Estimates, from a fitted model

ML-estimated band gap energy [eV]
Rb2ZnSiS4 is 4.0
Ca2.97Fe0.03SnTe4 is 1.4
Li12Yb4Ge3S18 is 2.5
Rb$_{2}$ZrSe$_{3}$ is 1.8
Pb3P2Se8 is 1.6
KTmSe$_{2}$ [P6$_{3}$/mmc] is 3.2
Ga$_{2}$NiSe$_{4}$ is 1.2
Li$_{2}$NiSi$_{3}$S$_{8}$ is 2.4
K$_{2}$VNaBr$_{6}$ is 2.2
PrIn5As3PSe7 is 1.2
Pr$_{2}$Ti$_{2}$S$_{2}$O$_{5}$ is 1.9
Zr$_{0.8755}$Ti$_{0.1545}$Se$_{2}$ is 0.71
Al$_{2}$GePbO$_{6}$ is 4.3
Rb$_{2}$Pt$_{0.96}$Pd$_{0.04}$I$_{6}$ is 1.2
ErAsS$_{4}$ is 2.4
Ba$_{3}$Ta$_{2}$TiN$_{2}$O$_{7}$ is 2.1